interface of gallium arsenide with MgS0.875Se0.125, (110) orientation, at the in-plane lattice constant of Ge
functional: ML-HSE06 + SOC
remark: this method failed a lab check
conduction band offset ΔE_c (positive if lower in GaAs): 0.5 eV

rhombohedral KMg5As7 [R-3m]
functional: ML-r2SCAN
CBM effective mass: 0.3 m_0